ZrBi (space group P6_3/mmc, #194) by ML-r2SCAN → imaginary dielectric function ε2 (interband only) at 1.25 eV 23
Y8Pt (space group I4/mmm, #139) by ML-r2SCAN → imaginary dielectric function ε2 (interband only) at 1.25 eV 26
Zr6CuSi2 (space group P-62m, #189) by ML-r2SCAN → imaginary dielectric function ε2 (interband only) at 1.25 eV 29
LaCo2Ni15P8 (space group Cm, #8) by ML-r2SCAN → imaginary dielectric function ε2 (interband only) at 1.25 eV 32
Cu5Co2Al (space group Cmmm) by ML-r2SCAN → imaginary dielectric function ε2 (interband only) at 1.25 eV 32
Mg2Ag5Zn (space group Pbam, #55) by ML-r2SCAN → imaginary dielectric function ε2 (interband only) at 1.25 eV 4.6
Ag6Ga3Pt2 (space group R-3m, #166) by ML-r2SCAN → imaginary dielectric function ε2 (interband only) at 1.25 eV 26
La4Sn5Ca2 (space group P2/m, #10) by ML-r2SCAN → imaginary dielectric function ε2 (interband only) at 1.25 eV 22